crystal	space group	case	method	surface energy [J/m²]
(112) monoclinic Ga3RhO6 surface	C2/m	-	ML-r2SCAN meta-GGA	1.24
lepidocrocite-type VO(OH)	Cmc21	(010) slab	ML-r²SCAN+rVV10	0.50